Estimates, from a fitted model

# ML-estimated fundamental band gap [electron-volts]; ML-estimated room-temperature thermal conductivity [W/mK]; ML-estimated formation enthalpy [eV/atom]
C2/m Fe0.204Al0.136Ga1.52In0.14O3 is 3.5, 5.1, -2.2
Cs2AgSbBr5.5Cl0.5 is 2.3, 0.34, -1.3
GaDy4BiSe9 is 1.4, 0.62, -1.5
Hg0.92Mg0.08Se is 0.59, 0.77, -0.31
CaAg8P2Se10 is 1.6, 0.28, -0.35
Ba2FeSbO6 is 2.1, 4.8, -2.4
Cd<sub>0.44</sub>Te<sub>0.2</sub>Sb<sub>0.56</sub>Ga<sub>0.8</sub> is 0.64, 2.1, -0.21
Yb0.44In0.56Ag1.75Sb5.75Se11 is 0.8, 0.56, -0.34
Be2AgBiTe4 is 0.61, 1.1, -0.27
rhombohedral Al<sub>2</sub>S<sub>0.24</sub>O<sub>2.76</sub> (R-3c) is 6.7, 11, -3.3
EuAg<sub>2</sub>SnSe<sub>4</sub> is 1.5, 0.53, -0.8
Cu<sub>0.7</sub>Ag<sub>0.3</sub>AlS<sub>2</sub> is 3.3, 1.4, -1.0
Sr<sub>0.95</sub>Ba<sub>0.05</sub>Fe<sub>2</sub>As<sub>2</sub> is 0.29, 2.6, -0.62
Cu<sub>2</sub>ZnSnS<sub>0.83</sub>Se<sub>3.17</sub> is 1.1, 2.4, -0.50
CsGeLa<sub>0.7</sub>B<sub>2.3</sub>O<sub>7</sub> is 5.3, 2.1, -2.7
monoclinic Mg<sub>2</sub>Cr<sub>6</sub>PbO<sub>12</sub> (P2<sub>1</sub>/c) is 2.4, 3.9, -2.4